ML-r²SCAN+rVV10 with HSE06 band edges gives hexagonal Co(0001) on top of Ge(111), coincidence cell 2 (remark: this method failed a lab check) an electron Schottky barrier of 0.67 eV. ML-r²SCAN predicts that trigonal Cd3Si8GeP6 (P31c) has an ε_inf of 11.6. ML-r²SCAN with HSE06 band edges gives Al on Sn's site in SnGe3O8 (Immm) (in the growth that favours it most) (remark: further charges may be stable) a defect formation energy E^f for a mid-gap Fermi level of 0.23 eV. ML-r²SCAN with hybrid band edges gives the interface between Er0.6Ga0.4O1.5 and 4H-SiC (remark: a learned potential made the glass; this method failed a lab check; 4f levels left out) a conduction band discontinuity (barrier for electrons) of -0.21 eV. ML-r²SCAN+rVV10 gives I41/amd TiO2(112) on R-3 MnTiO3(0001) (remark: this method failed a lab check) a W_sep of 0.82 J m⁻². ML-r²SCAN gives orthorhombic Ti3GaSnSbO10 (Pbcn) a shear modulus of 46.1 GPa. ML-r²SCAN+rVV10 gives tetragonal Tl3In5As8 (P-4) an estimated band gap of 0.00 eV. ML-r²SCAN with HSE06 band edges gives Mg on Tb's site in TbBi2O4Br (P4/mmm) (remark: further charges may be stable; 4f levels left out) an E(0/+1) - E_VBM of 0.12 eV. ML-r²SCAN+rVV10 predicts that non-crystalline Al0.54Ta0.25Hf0.21O1.86 (remark: a learned potential made the glass) has a formation energy per atom (E_form) of -3.27 eV/atom. ML-r²SCAN predicts that In and Ir on each other's sites in La4IrIn (F-43m) (charge: 0) has a formation energy of a pair of neighbouring anti-site defects of 1.21 eV. ML-HSE06+SOC predicts that the InGaSb (In fraction 0.3125)–AlSb heterointerface, strained to InP (001) (remark: this method failed a lab check) has a ΔE_c (AlSb relative to In0.3125Ga0.6875Sb) of 0.14 eV. ML-r²SCAN+rVV10 with HSE06 band edges predicts that an In-on-Ge antisite (In_Ge) in tetragonal CuInGeSe4 (I-4) (defect formation energy minimized over growth conditions) (remark: further charges may be stable) has a defect formation energy E^f for a mid-gap Fermi level of 0.31 eV.